Output of a DFT surrogate for known or invented materials (not first-principles results):

| Formula | Case | Functional | Dissolution energy from the elemental solute [eV] |
|---|---|---|---|
| fcc Au | isolated Al solute atom | ML-r2SCAN | -0.82 |